According to ML-DFT-HSE06, a Zn-site vacancy in ZrZnSb2PdF20 (Pm) (remark: further charges may be stable) has an acceptor level (0/-1) above E_v of 1.3 eV. According to ML-r2SCAN with HSE06 band edges, Pb on Tl's site in Tl2Sc4O7 (Amm2) (remark: further charges may be stable) has an acceptor level (0/-1) above E_v of 2.6 eV.